Surrogate-model predictions

compound & method & remark & W$_{sep}$ [J/m^2] \\
\hline
ScSb(100) (Fm$\bar{3}$m) deposited on LaMg$_3$(100) (Fm$\bar{3}$m) & ML-predicted r²SCAN+rVV10 & - & 1.4 \\
P63/mmc Zr2InN(0001) on R-3 ScCl3(0001) & ML-predicted r²SCAN+rVV10 & this method failed a lab check: work of separation & 0.4 \\
SrPd$_5$(11$\bar{2}$1) (P6/mmm) deposited on V$_3$S(101) (I$\bar{4}$2m) & ML-predicted r²SCAN+rVV10 & - & 3.7 \\
In(001) (I4/mmm) deposited on PtGe$_2$(110) (Pnnm) & ML-predicted r²SCAN+rVV10 & - & 1.3 \\
Sc(0001) on WO$_3$(001) (monoclinic tungsten trioxide structure) & ML-predicted r²SCAN+rVV10 & this method failed a lab check: a work of adhesion's change between two substrates & 4 \\
YSi$_2$(11$\bar{2}$0) (P6/mmm) deposited on CrGeTe$_3$(0001) (R$\bar{3}$) & ML-predicted r²SCAN+rVV10 & this method failed a lab check: work of separation & 0.7 \\
Ac(110) (Fm$\bar{3}$m) deposited on ThRh$_3$(111) (Pm$\bar{3}$m) & ML-predicted r²SCAN+rVV10 & - & 2.9 \\
Fd-3m Co3O4(100) on F-43m AlP(100) & ML-predicted r²SCAN+rVV10 & - & 3.6 \\
PdCoO$_2$(0001) (R$\bar{3}$m) deposited on ZnPtF$_6$(01$\bar{1}$2) (R$\bar{3}$) & ML-predicted r²SCAN+rVV10 & this method failed a lab check: work of separation & 1.5 \\
BaTiO$_3$(010) (Amm2) deposited on LaScO$_3$(001) (Pnma) & ML-predicted r²SCAN+rVV10 & - & 2.8 \\
Ti$_8$Se$_3$(001) (C2/m) deposited on TlBr(110) (Pm$\bar{3}$m) & ML-predicted r²SCAN+rVV10 & this method failed a lab check: work of separation & 1.2 \\
Li$_2$PdO$_2$(001) (Immm) deposited on PbTiO$_3$(100) (P4mm) & ML-predicted r²SCAN+rVV10 & - & 1.7 \\
R-3m Ge4As2Te7(0001) on Cmc21 Ag5SbS4(110) & ML-predicted r²SCAN+rVV10 & - & 0.3 \\
Mo$_3$Si(100) (Pm$\bar{3}$n) deposited on GeO$_2$(01$\bar{1}$1) (P3$_1$21) & ML-predicted r²SCAN+rVV10 & this method failed a lab check: work of separation & 2.8 \\
Pmn21 WTe2(001) on Fd-3m YIr2(111) & ML-predicted r²SCAN+rVV10 & - & 1.7 \\
Ni(111) (Fm$\bar{3}$m) deposited on Cs$_2$SnCl$_6$(111) (Fm$\bar{3}$m) & ML-predicted r²SCAN+rVV10 & this method failed a lab check: work of separation & 0.9 \\